# ML estimates for materials that may not exist (not simulated directly)

When a film of hexagonal Cr2AlC(0001) on tetragonal Sn(100) is calculated with ML-r2SCAN+rVV10 (remark: this method failed a lab check), the ideal work of separation (W_sep) is 3.32 J m⁻².
We ran ML-r2SCAN+rVV10 on Cmcm CaAg(010) on P63mc AlN(10-10), fit 2 (remark: this method failed a lab check) and found that its ideal work of separation (W_sep) is 1.54 J m⁻².
We ran ML-r2SCAN+rVV10 on Fm-3m ScSe(100) on C2/c MgGeO3(110), fit 2 (remark: this method failed a lab check) and found that its ideal work of separation (W_sep) is 0.97 J m⁻².
When Hf in Pd at 450 K is calculated with ML-r²SCAN, the free energy change per solute atom on segregation from the bulk to grain boundaries is -0.05 eV.
We ran ML-r2SCAN+rVV10 on AuBi2Pd8 (C2/m, no. 12) and found that its shear modulus of elasticity is 32.3 GPa.
We ran ML-r2SCAN+rVV10 with HSE06 band edges on the hexagonal TaB2(0001)/hexagonal MoSe2(0001) interface (remark: this method failed a lab check) and found that its Ec − EF at the interface is 0.61 eV.
We ran ML-r2SCAN+U+rVV10 on Ba2CuUO6 (P-1) and found that its E_f is -2.90 eV atom⁻¹.
When ordered Ba0.5Ca1.5Si (Pmc2_1, no. 26) is calculated with ML-r²SCAN, the optical permittivity ε_opt is 13.6.
When the (101) face of Ba3O5 (I4/mmm, no. 139) (from the bulk band edges) is calculated with ML-r²SCAN, the IP is 3.47 eV.
When the (130) face of GaLu3O6 (Cmc2_1, no. 36) is calculated with an ML model of the study of adsorption in HSE06 (starting from r2SCAN's structures), the HSE06 adsorption energy of H is 0.45 eV.
When glassy niobium bismuth zirconium silicon oxide (Nb0.37Bi0.36Zr0.22Si0.05O2.005) is calculated with ML-r2SCAN+rVV10 (remark: a learned potential made the glass), the Young's modulus E is 72 GPa.
When the (110) surface of Ba2InLaO5 (Imma) (from the bulk band edges) is calculated with ML-HSE, the IP is 4.08 eV.